Properties predicted by machine learning for possibly hypothetical materials (not first-principles results):

ML-r2SCAN meta-GGA run on BaSrAu10 in Pmmm finished: plasma frequency = 5.15 eV
ML-r2SCAN meta-GGA run on orthorhombic AuPt5Mg2 in Pbam finished: plasma frequency = 4.74 eV
ML-r2SCAN meta-GGA run on tetragonal Ir6Sn4Ag3Ni4Th2 in P4/mmm finished: plasma frequency = 2.96 eV
ML-r2SCAN meta-GGA run on orthorhombic Au7Pd10In3Sr4 in Pmm2 finished: plasma frequency = 3.75 eV
ML-r²SCAN+rVV10 run on monoclinic CuNa4Ge3Te16 in C2/m finished: plasma frequency = 1.99 eV
ML-r2SCAN meta-GGA run on hexagonal Pd6Ni6Cu in P6/mmm finished: plasma frequency = 5.10 eV
ML-r2SCAN meta-GGA run on tetragonal Cu5Ir4Ni in P4/mmm finished: plasma frequency = 5.44 eV
ML-r2SCAN meta-GGA run on cubic Ir7Ti in Fm-3m finished: plasma frequency = 7.35 eV